P63mc AlN(11-20) on P63/mmc MoSe2(0001)
functional: ML-r2SCAN+rVV10 with HSE06 band edges
valence band lineup (film measured from the substrate): -1.31 eV

monolayer Sb2Te3 on NbSe2
functional: ML-r2SCAN+rVV10
work of separation without relaxation: 0.31 J m⁻²

YLiS2 (space group P212121), S_i
functional: ML-r2SCAN with HSE06 band edges
remark: further charges may be stable
(0/-1) charge transition level above the VBM: 2.41 eV

Sc2HfPt3 (space group P4/mmm), neutral Pt vacancy, Pt-rich
functional: ML-r2SCAN
E_form: 2.01 eV